Rough figures, taken from calculations and perturbed at random

* monoclinic HfO2, S atom occupying an O site next to a Cu interstitial: approximate HSE06 (remark: a level of S_O–Cu_i may be missing) binding energy (positive if they attract) (between neutral defects) 0.68 eV
* crystalline InGaZnO4, with Ga and Zn ordered in rows, Hf on In's site next to Si on Ga's site: approximate HSE06 binding energy (positive if they attract) (between neutral defects) -0.05 eV
* alpha-Al2O3 (R-3c), nearest-neighbour pair of substitutional Ca on the Al site and the Hf-on-Al substitution: approximate HSE06 pair binding energy (Ca_Al(-1) + Hf_Al(+1) → Ca_Al–Hf_Al(0)) 0.9 eV
* zinc-blende GaAs (F-43m), arsenic vacancy beside an oxygen atom occupying an arsenic site: approximate HSE06 (remark: the host may rearrange around O_As–v_As(0); O_As–v_As can rearrange into a lower defect; v_As can rearrange into a lower defect) neutral complex dissociation energy 1.56 eV
* CuAu-I ordered InGaAs2 (P-4m2), 1NN complex of a single Te atom replacing As with the Si-on-Ga substitution, an ordered alloy: approximate HSE06 complex binding energy with E_F at mid-gap -0.83 eV
* bixbyite In2O3, W on the In site next to Zn substituting for In: approximate HSE06 stabilization energy of the pair in W_In(+3) + Zn_In(-1) → W_In–Zn_In(+2) 1.3 eV
* rutile GeO2 (P42/mnm), As on Ge's site next to interstitial H: approximate HSE06 binding energy of the pair in charge state 0 0.8 eV
* monoclinic ZrO2 (P21/c), Ta in place of one Zr atom next to substitutional Y on the Zr sublattice: approximate HSE06 binding energy of the 0 complex -0.1 eV
* β-Ga2O3, C on O's site next to Fe on Ga's site: approximate HSE06 (remark: the host may rearrange around C_O–Fe_Ga(+6); C_O–Fe_Ga(+6) may not be converged; C_O(+5) may not be converged) binding energy at E_F = the host's own trapped hole's level 2.44 eV
* 4H-SiC, Ga occupying one Si site as a nearest neighbour of Mg substituting for Si: approximate HSE06 energy lowering upon pairing, Ga_Si(-1) + Mg_Si(-1) → Ga_Si–Mg_Si(-2) -0.9 eV
* zinc-blende BAs, nearest-neighbour configuration of C on the As sublattice and substitutional Si on the As site: approximate HSE06 energy gain upon C_As(-1) + Si_As(-1) → C_As–Si_As(-2) 0.14 eV
* α-GaN, complex of tin replacing a gallium atom and the nitrogen vacancy: approximate HSE06 binding energy in the neutral charge state 1.63 eV
* tetragonal SrTiO3 (I4/mcm), extra, interstitial H atom paired with a H atom at an interstitial site: approximate HSE06 (remark: sensitive to the host's soft mode; the perfect host can distort, which the reference lacks) binding energy (Fermi level at the host's own trapped hole's level) -0.08 eV
* HfZrO4 (Pc), Si_Hf-Si_Hf complex, an ordered alloy: approximate HSE06 binding energy of the neutral pair 0.81 eV
* hafnon, HfSiO4, substitutional fluorine on the oxygen sublattice next to lanthanum replacing a hafnium atom: approximate HSE06 binding energy with pair and constituents neutral 5.74 eV
* α-quartz SiO2, nearest-neighbour pair of Sn at a site normally held by Si and the Zr-on-Si substitution: approximate HSE06 binding energy with the Fermi level at mid-gap -0.21 eV
* C-type Sc2O3, O monovacancy next to N occupying one O site: approximate HSE06 binding energy evaluated at the conduction band's bottom -0.48 eV
* orthorhombic Si2N2O, substitutional F on the O site as a nearest neighbour of a single F atom replacing O: approximate HSE06 binding energy for F_O(+1) + F_O(+1) → F_O–F_O(+2) -0.26 eV
* 2H-WS2, Re_W-H_i pair: approximate HSE06 (remark: the donor level of Re_W is probably too deep) binding energy, neutral complex from neutral partners 1.19 eV
* cubic Y2O3, substitutional F on the O sublattice next to an O atom at an interstitial site: approximate HSE06 (remark: F_O–O_i(-1) has rearranged away from the named sites) fixed-charge binding energy for F_O(+1) + O_i(-2) → F_O–O_i(-1) 1.71 eV
* C (Fd-3m), single Sn atom replacing C with Ge occupying one C site as its nearest neighbour: approximate HSE06 (remark: Ge_C–Sn_C(+1) may not be converged) binding energy for Ge_C(0) + Sn_C(0) + h⁺ → Ge_C–Sn_C(+1) -2.06 eV
* wurtzite AlN, complex of a Ga atom occupying an Al site and Zn on the Al site: approximate HSE06 binding energy when E_F lies at mid-gap -0.03 eV
* diamond cubic Si (Fd-3m), extra H atom between lattice sites adjacent to the Sb_Si substitutional defect: approximate HSE06 binding energy (positive if they attract) (Sb_Si(+1) + H_i(+1) → Sb_Si–H_i(+2)) -0.71 eV
* hexagonal La2O3, one Hf atom in place of a host La atom immediately neighbouring Ge at a site normally held by La: approximate HSE06 (remark: the host may rearrange around Ge_La–Hf_La(0)) charge-conserving binding energy for Ge_La(-1) + Hf_La(+1) → Ge_La–Hf_La(0) 0.38 eV
* zinc-blende AlAs (F-43m), V_Al-H_i complex: approximate HSE06 (remark: v_Al–H_i can rearrange into a lower defect; v_Al can rearrange into a lower defect) association energy for v_Al(0) + H_i(+1) → v_Al–H_i(+1) 1.18 eV
* rock-salt MgO, Sc on the Mg sublattice paired with a vacancy left by a missing O atom at nearest-neighbour distance: approximate HSE06 binding energy when E_F lies at the conduction band's bottom 0.42 eV
* beta-Si3N4 (P63/m), Mg occupying one Si site directly beside Ge on the Si sublattice: approximate HSE06 defect-pair binding energy for Ge_Si(0) + Mg_Si(0) → Ge_Si–Mg_Si(0) -0.01 eV
* rutile SnO2 (P42/mnm), one H atom in an interstitial position and the Sn monovacancy on neighbouring sites: approximate HSE06 (remark: v_Sn–H_i(+1) can rearrange into a lower defect; the host may rearrange around v_Sn–H_i(+1); v_Sn–H_i can rearrange into a lower defect; v_Sn(0) can rearrange into a lower defect; the host may rearrange around v_Sn(0); v_Sn can rearrange into a lower defect) reaction energy gain for v_Sn(0) + H_i(+1) → v_Sn–H_i(+1) 2.1 eV
* zinc-blende InP (F-43m), Cd_In-P_In pair: approximate HSE06 binding energy (positive if they attract) (Cd_In(-1) + P_In(+1) → Cd_In–P_In(0)) 0.59 eV